Values estimated by a neural network

1. amorphous W-Bi-B (34 at.% Bi and 21 at.% B, balance W): ML-r2SCAN meta-GGA (remark: a learned potential made the glass) ΔEf 0.33 eV atom⁻¹
2. amorphous aluminum tantalum hafnium oxide (Ta/(Al+Ta+Hf) = 0.28, Hf/(Al+Ta+Hf) = 0.09): ML-r2SCAN+rVV10 (remark: a learned potential made the glass) ΔEf -3.19 eV atom⁻¹